Source of all values: a machine-learned model estimating the named method's output, not calculations or measurements. Some random noise has been added.

In this work, the interfacial work of separation for nickel(001) deposited over C at an areal density of 4.2 nm^-2 on fluorite-structured strontium fluoride (111) (remark: not checked against measurements) at the estimated r2SCAN level is 0.3 J/m2.
Evaluating the relaxed separation work for the rhodium(111)-on-silica(111) (α-cristobalite type) interface carrying H impurities at 1.3e15 cm⁻² (remark: this method failed a lab check: a work of adhesion's change between two substrates) with estimated r2SCAN+rVV10 gives 0.5 J/m2.
Estimated r2SCAN+rVV10 relaxed separation work (lower of the values for leaving the impurity on the film or on the substrate) for CuAu(101)/CrB-structured tantalum monoboride (111) with Zr at 7.4 atoms per nm² between film and substrate (remark: this method has passed no lab check, and failed one on pairs that react): 3.3 J/m2.
The estimated r2SCAN value of the bulk-to-interface transfer energy (dopant energy at the best interface site minus that in the semiconductor) for the Sc interstitial at the BaGe6/silicon(110) interface (remark: an idealized interface) is -2.1 eV.
We consider $\mathrm{Ta_{i}}$–$\mathrm{Re_{Si}}$ in zinc-blende SiGe (an ordered alloy), for which the estimated HSE06 binding energy (positive if they attract) (between neutral defects) is 2.4 eV.
For Al3Sc(111) deposited over C at a coverage of 0.30 ML on rhombohedral trifluoride-structured aluminum fluoride (01-12) (remark: this method failed a lab check: a work of adhesion's change between two substrates), estimated r2SCAN+rVV10 gives the relaxed separation work as 0.90 J/m2.
The estimated HSE06 functional places the binding energy (positive if they attract) (between neutral defects) for interstitial Hf next to interstitial N in diamond-cubic Ge (Fd-3m) at 2.8 eV.
As for the lanthanum(001)-on-Hf-terminated orthorhombic perovskite-structured strontium hafnate (101) interface carrying 4.5e14 atoms/cm² of C (remark: this method failed a lab check: a work of adhesion's change between two substrates), the work of adhesion (energy per area to part the interface into relaxed surfaces, leaving the impurity where the energy is lower) with estimated r2SCAN+rVV10 comes out at 1.3 J/m2.
At the estimated HSE06 level, the binding energy Eb for neutral defects (positive = bound) for a Nb–Li defect pair (Nb_i–Li_La) in hexagonal La2O3 is 5.88 eV.
For a system consisting of the N interstitial adjacent to substitutional Be on the La site in rhombohedral lanthanum aluminate, the estimated HSE06 binding energy (positive if they attract) (between neutral defects) is 1.9 eV.
Result for W on Ge's site next to W on Ge's site in diamond-cubic Ge (Fd-3m), estimated HSE06 level, binding energy (energy cost of separating the pair) for neutral pair from neutral constituents: 1.40 eV.
As for the Co_i defect at the Hf5Ge3/silicon(111) interface (remark: an idealized interface), the best-site segregation energy with estimated r2SCAN comes out at about -3.2 eV.
For copper(001) on tantalum nitride (110) (rock salt type) with an amount of B equivalent to 3/4 ML trapped beneath the film (remark: not checked against measurements), estimated r2SCAN gives the relaxed separation work as 2.9 J/m2.
[estimated r2SCAN] The segregation energy (dopant energy at the best interface site minus that inside the semiconductor) for the Ru_i defect at the boundary between silicon(100) and a film of niobium trialuminide (remark: an idealized interface) is -2.41 eV.
